# Learned estimates of DFT results for possibly hypothetical materials (not calculations)

We ran ML-r²SCAN+rVV10 with HSE06 band edges on monolayer phosphorene on PdTe2 (remark: this method failed a lab check) and found that its electron barrier is 0.8 eV.

We ran ML-r2SCAN meta-GGA on a film of Sn3Rh on SiO2 (remark: a learned potential made the glass; this method failed a lab check) and found that its effective work function is 4.2 eV.

We ran ML-r2SCAN meta-GGA on SiTe3O6(001) [Cmcm] and found that its surface energy is 0.1 J/m².

We ran ML-r2SCAN meta-GGA on Ta3Cd2N [P4132] and found that its resistivity at 300 K is 71 μΩ cm.

When the CuInSe2(110)/rhombohedral GeTe(11-20) heterojunction is calculated with ML-r²SCAN+rVV10 with HSE06 band edges, the valence offset (film less substrate) is -0.6 eV.

When NdHfSbO6 [P312] is calculated with ML-r2SCAN meta-GGA (remark: 4f levels left out), the estimated band gap is 4.2 eV.

When a magnesium-on-scandium substitution (Mg(Sc)) in ScNbO4 (scandium niobate) [P2/c] (defect formation energy minimized over growth conditions) is calculated with ML-r²SCAN with HSE06 band edges (remark: further charges may be stable), the formation energy with Fermi level in mid gap is 0.1 eV.

We ran ML-r²SCAN+rVV10 on Pm-3m BaNbO3(111) on P63/mmc VP(10-10) (remark: this method failed a lab check) and found that its work of separation is 2.8 J/m².

When Cs2Ga3(Ta3O10)(TaO4)2 [C2/c] is calculated with ML-r2SCAN meta-GGA, the energy of formation is -2.7 eV per atom.

We ran ML-r²SCAN+rVV10 on Ni2CdSnTe3Se [Cm] (remark: without LO-TO splitting) and found that its top optical phonon is 226 cm⁻¹.

When Pmmn Cu3Ge(100) on F-43m AlSb(110) is calculated with ML-r²SCAN+rVV10 (remark: this method failed a lab check), the work of separation is 1.2 J/m².

When Na2Ga2S3 [C2/m] is calculated with ML-r²SCAN and r²SCAN+rVV10, the electronic permittivity is 4.9.